Compound & Symmetry & Case & Theory & Remark & Result \\
\hline
wolfram (W) & - & Zr at infinite dilution & ML-r²SCAN & - & dissolution energy from the elemental solute 0.12 eV \\
GaGe2 & C2/m & - & ML-r²SCAN & - & E$_{f}$ 0.04 eV atom⁻¹ \\
a-Zr$_{0.95}$La$_{0.05}$O$_{0.33}$N$_{1.1}$ & - & - & ML-r2SCAN+rVV10 & a learned potential made the glass & formation energy -2.16 eV atom⁻¹ \\
a-Sn$_{20}$Ge$_{26}$Te$_{6}$Se$_{48}$ (at.%) & - & - & ML-r2SCAN with HSE06's shift & a learned potential made the glass; this method failed a lab check & estimated Tauc gap energy E$_{T}$ 0.91 eV \\
K$_{3}$Nb$_{2}$Tl$_{3}$Se$_{4}$O$_{4}$ & Fmm2 & - & ML-r2SCAN+rVV10 & - & E$_{f}$ -1.64 eV atom⁻¹ \\
hexagonal NbN(10$\bar{1}$0)/monoclinic Al$_{2}$O$_{3}$(100) & - & - & ML-r2SCAN+rVV10 with HSE06 band edges & this method failed a lab check & n-SBH 3.73 eV \\
Ge0.875Sn0.125/In0.125Al0.875As on Si(001) & - & - & ML-HSE06 + spin-orbit coupling & this method failed a lab check & barrier height for holes going from Ge$_{0.875}$Sn$_{0.125}$ to In$_{0.125}$Al$_{0.875}$As 1.33 eV \\
Pd3Ca on amorphous ZrO2 & - & - & ML-r²SCAN & a learned potential made the glass & unrelaxed W$_{sep}$ 2.22 J m-2 \\
Sr$_{2}$MnTiO$_{6}$ & Pm$\bar{3}$m & - & ML-HSE & - & high-frequency dielectric constant ε$_{∞}$ 5.97 \\
Ta$_{4}$AlC$_{3}$(0001)/Lu$_{2}$O$_{3}$(100) & - & - & ML-r2SCAN+rVV10 with HSE06 band edges & this method failed a lab check & n-SBH 1.80 eV \\
Ag(001) on Ti-ended Ti2AlC(0001) (211 MAX structure) & - & - & ML-r2SCAN+rVV10 & this method failed a lab check & interface separation energy 3.28 J m-2 \\
C5F3CuN5O2 & P4mm & - & ML-r2SCAN+rVV10 & - & effective mass (holes) 9.5 mₑ \\
LaCo$_{3}$In$_{7}$ & R$\bar{3}$c & - & ML-r²SCAN & - & plasma frequency 2.24 eV \\
KYO$_{2}$(11$\bar{2}$0) & R$\bar{3}$m & - & ML-r²SCAN & - & ionisation energy 3.81 eV \\
InAlN (In content 25%)/In$_{0.0625}$Al$_{0.8125}$Ga$_{0.125}$N heterostructure (substrate: Al$_{0.5}$Ga$_{0.5}$N(10$\bar{1}$0)) & - & - & ML-HSE06 + spin-orbit coupling & this method failed a lab check & barrier height for holes going from In$_{0.25}$Al$_{0.75}$N to In$_{0.0625}$Al$_{0.8125}$Ga$_{0.125}$N 0.35 eV \\
CaIn$_{4}$I$_{6}$ & P4/mnc & - & ML-r2SCAN+rVV10 & - & estimated band gap 1.82 eV \\
BaNa$_{4}$Ca$_{7}$Hg$_{8}$Sb$_{12}$ & Pnma & - & ML-r2SCAN+rVV10 & - & effective mass (holes) 0.323 mₑ \\
NaRhO$_{2}$(0001)/BaO$_{2}$(110) heterointerface, fit 2 & - & - & ML-r2SCAN+rVV10 with HSE06 band edges & - & barrier height for holes going from NaRhO$_{2}$ to BaO$_{2}$ 1.32 eV \\
C$_{16}$H$_{8}$Cl$_{3}$Ag$_{2}$N$_{4}$S$_{4}$Se$_{4}$ & P$\bar{1}$ & - & ML-r2SCAN+rVV10 & - & bulk modulus K 16.0 GPa \\
elemental antimony (Sb) & R$\bar{3}$m & Fe at infinite dilution & ML-r2SCAN+rVV10 & - & dissolution energy from the elemental solute 1.74 eV \\
BaCaAg$_{2}$As$_{2}$ & P$\bar{3}$m1 & - & ML-r2SCAN+rVV10 & - & bulk modulus K 58 GPa \\
AcCuSe2 & C2/m & Cl on Se's site & ML-HSE & further charges may be stable & (+/0) CTL above the VBM 2.01 eV \\
Al2Ga3P5Se20 & P1 & - & ML-r2SCAN+rVV10 & - & average electron effective mass 1.68 mₑ \\
CaF$_{2}$(111)/MgSb$_{2}$O$_{6}$(101) heterointerface & - & - & ML-r2SCAN+rVV10 with HSE06 band edges & - & barrier height for holes going from CaF$_{2}$ to MgSb$_{2}$O$_{6}$ -2.13 eV \\
FrLi$_{2}$Al$_{6}$Sb$_{3}$Te$_{6}$ & P$\bar{4}$m2 & - & ML-HSE & - & high-frequency dielectric constant ε$_{∞}$ 6.93 \\
RbCu$_{5}$S$_{3}$ & Pmma & - & ML-r2SCAN+rVV10 & - & bulk modulus K 47.4 GPa \\
CaO(100)/Si(111) heterointerface & - & - & ML-r2SCAN+rVV10 with HSE06 band edges & - & barrier height for holes going from CaO to Si -3.25 eV \\
PtTa$_{2}$ & Cmcm & - & ML-r²SCAN & - & estimated band gap 0.00 eV \\
Ag$_{3}$SnB & I4/mcm & - & ML-r²SCAN & - & plasma frequency 4.64 eV \\
SbI3 & R-3 & Si on Sb's site & ML-HSE & further charges may be stable & (0/−) CTL above the VBM 1.36 eV \\
InGaAs (In content 68.75%)/MgSe heterostructure (substrate: GaSb(001)) & - & - & ML-HSE06 + spin-orbit coupling & this method failed a lab check & barrier height for holes going from In$_{0.6875}$Ga$_{0.3125}$As to MgSe 1.72 eV \\
silver selenogallate (AgGaSe$_{2}$) & I$\bar{4}$2d & N$_\text{Se}$ & ML-r2SCAN+rVV10 with HSE06 band edges & further charges may be stable & (0/−) CTL above the VBM 0.13 eV \\